- Y3Fe2Ir (space group P4/mmm): ML-r²SCAN largest spin magnetic moment in an atom-centered sphere 2.82 μB
- Au3Pt4Co3Al2 (space group C2/m): ML-r²SCAN L* value 81.8